A fitted model's guesses for possibly hypothetical materials (not simulated directly)

With ML-r²SCAN with HSE06 band edges, we obtain for Dy on the Ag site in GaZn2AgS4 (I-42m, #121) (in the growth environment that most promotes this defect) (remark: further charges may be stable) a defect formation energy at mid-gap of 2.08 eV.
With ML-r²SCAN with HSE06 band edges, we obtain for Pr on the Sr site in AgSrSb (Pnma, #62) (in the growth environment that most promotes this defect) (remark: further charges may be stable) a defect formation energy at mid-gap of 0.80 eV.